| Crystal | Space group | Theory | Highest phonon frequency [cm-1] |
|---|---|---|---|
| C₂₄H₂₀AgRb | I-42m | ML-r²SCAN+rVV10 | 3177 |
| Cs₂Na₂SiO₄ | P-1 | ML-r²SCAN | 925 |
| Na₂MoSi₂O₈ | P-1 | ML-r²SCAN+U | 1187 |
| Sr₂Pd(OH)₈ | P2₁/c | ML-r²SCAN | 3560 |
| Cs₆Hf₂Zr₃Tl₄F₃₀ | P-3m1 | ML-r²SCAN | 614 |
| Bi₂Sb₄O₁₃ | C2/c | ML-r²SCAN | 809 |
| CaMgSeF₆ | P-31c | ML-r²SCAN+U | 553 |
| Zn₂AgF₆ | P-1 | ML-r²SCAN | 512 |
| Sn₂Bi₂Te₅ | P-3m1 | ML-r²SCAN+rVV10 | 150 |
| K₄PbGe₂O₆ | C2 | ML-r²SCAN | 788 |
| CaTe | P6₄22 | ML-r²SCAN+rVV10 | 234 |
| BBi | P-3m1 | ML-r²SCAN | 1038 |
| EuPS₃ | P2₁/c | ML-r²SCAN | 599 |
| RbLiSe | P4/nmm | ML-r²SCAN | 378 |
| PuCuW₂O₈ | P-1 | ML-r²SCAN | 912 |
| Ba2Ta2O7 | Cmcm | ML-r²SCAN | 883 |